Properties predicted by machine learning for real and hypothetical materials (not first-principles results).

compound & space group & functional & remark & estimated band gap [eV] \\
\hline
Cs2Tl2CrAgCl8 & R-3m & ML-HSE06 hybrid DFT & - & 2.98 \\
W3Re5Fe2Ta10 & P4/nmm, #129 & ML-HSE06 hybrid DFT & - & 0.00 \\
MnBa2O3F2 & Pnma, #62 & ML-HSE06 hybrid DFT & - & 3.27 \\
Mg6Ge2Sn & P-62m, #189 & ML-HSE06 hybrid DFT & - & 0.00 \\
K2BaPtO4 & I-4m2 & ML-HSE06 hybrid DFT & - & 1.31 \\
RbErBeCl6 & P3 & ML-HSE06 hybrid DFT & 4f levels left out & 6.49 \\
NbCa31Te16Se32 & Cm, #8 & ML-HSE06 hybrid DFT & - & 1.35 \\
WLa2O6 & P-62c, #190 & ML-HSE06 hybrid DFT & - & 4.47 \\
Sr3Ca2MgS6 & Pmmm & ML-HSE06 hybrid DFT & - & 3.44 \\
GdNaI4 & P2/m, #10 & ML-HSE06 hybrid DFT & - & 3.27 \\
PbAg6Cd3S7 & R-3, #148 & ML-HSE06 hybrid DFT & - & 1.50 \\
Sr2Sc4Ti2GeO13 & C2/m & ML-HSE06 hybrid DFT & - & 3.15 \\
BeCoRhSe4 & P4122 & ML-HSE06 hybrid DFT & - & 1.22 \\
AlMo2B3O9 & P-3c1, #165 & ML-HSE06 hybrid DFT & - & 3.96 \\
AlRb2HF4 & Cc, #9 & ML-HSE06 hybrid DFT & - & 6.98 \\
C8H5NOS2 & Pna21 & ML-HSE06 hybrid DFT & - & 3.17 \\
LiCo2Cu3Sn2S8 & P-1 & ML-HSE06 hybrid DFT & - & 1.62 \\
Sc6SnGe2S3 & C2/m & ML-HSE06 hybrid DFT & - & 0.00 \\
La2Mg2O2Se3 & P-1, #2 & ML-HSE06 hybrid DFT & - & 3.16 \\
AlMgBO4 & C2/c, #15 & an ML model of an optimally tuned hybrid with spin-orbit coupling & - & 9.62 \\
Au2SnPt & P-1, #2 & ML-HSE06 hybrid DFT & - & 0.00 \\
NaNb2O8P & P21/c, #14 & ML-G0W0 with spin-orbit coupling & - & 5.18 \\
Ta2H7C6O9 & P-1, #2 & ML-HSE06 hybrid DFT & - & 4.10 \\
Al8In8SbAs15 & P2221, #17 & ML-HSE06 hybrid DFT & - & 1.33 \\